Neural-network predictions for materials that may not exist (not calculations):

ML-r²SCAN gives the (012) facet of BaPd2Si (P2/m, no. 10) a work function of 3.17 eV.

ML-r²SCAN gives Ba4Tl2In2Sb7 (P21) a phonon-limited resistivity at 300 K of 127 μΩ cm.

ML-HSE06 gives TiIr2ClF13 (P3121, no. 152) a predicted band gap of 1.80 eV.

ML-r2SCAN+rVV10 gives In4Cu7AuSe8S4 (P-4m2, no. 115) a shear modulus of 18.9 GPa.